La4Al2Ni3Ge8Pd3 (Fdd2, orthorhombic)
functional: ML-r2SCAN
plasma frequency: 3.1 eV

AcRhSi3 (Cmmm, orthorhombic)
functional: ML-r2SCAN
plasma frequency: 3.9 eV

Ca2Pt2P (C2/c)
functional: ML-r2SCAN
plasma frequency: 2.7 eV

LaYRePO4 (I4mm, tetragonal)
functional: ML-r2SCAN
plasma frequency: 2.9 eV

Ag2PbSe3 (Cc)
functional: ML-r2SCAN+rVV10
plasma frequency: 0.7 eV

Y6Pd5Zn (Immm, orthorhombic)
functional: ML-r2SCAN
plasma frequency: 5.0 eV

Tm2Cu6NiSn12Ru15 (Pc, monoclinic)
functional: ML-r2SCAN
plasma frequency: 2.2 eV

PbPtSe3 (Pnma)
functional: ML-r2SCAN
plasma frequency: 0.9 eV

MgMo4Ir5 (P4/mmm, tetragonal)
functional: ML-r2SCAN
plasma frequency: 6.7 eV

SrPd3Ge (Imma)
functional: ML-r2SCAN
plasma frequency: 3.6 eV

Cu6Au (R-3m, rhombohedral)
functional: ML-r2SCAN
plasma energy ħω_p (r2SCAN): 8.1 eV

LaAu2Zn5 (Immm)
functional: ML-r2SCAN
plasma frequency: 5.5 eV

Zr17InAl11 (P4/mmm, tetragonal)
functional: ML-r2SCAN
plasma frequency: 2.6 eV

RuRhZnSi (F-43m, cubic)
functional: ML-r2SCAN
plasma frequency: 6.2 eV

TiMoCr (I4mm, tetragonal)
functional: ML-r2SCAN
plasma frequency: 5.0 eV

Zr6Rh5Cu (R3, rhombohedral)
functional: ML-r2SCAN
plasma frequency: 3.0 eV

TaY3Mo8 (Cmmm, orthorhombic)
functional: ML-r2SCAN
plasma frequency: 4.4 eV

Hf14FeNi29Sb11 (R-3m)
functional: ML-r2SCAN
plasma frequency: 1.9 eV

W5RuPt4 (P4/mmm)
functional: ML-r2SCAN
plasma frequency: 5.6 eV

Y2Pd3Al (R-3m, rhombohedral)
functional: ML-r2SCAN, from the Fermi surface
average plasma frequency: 4.5 eV

Ba3CrIn3Ge2 (P-62m)
functional: ML-r2SCAN
plasma frequency: 2.2 eV

MgGa4 (I4/mmm)
functional: ML-r2SCAN
plasma frequency: 6.7 eV

CrIn3Ga3Sn3Pt22 (Cmmm)
functional: ML-r2SCAN
plasma frequency: 2.6 eV

NpPd5Al2 (I4/mmm, tetragonal)
functional: ML-r2SCAN
plasma frequency: 3.4 eV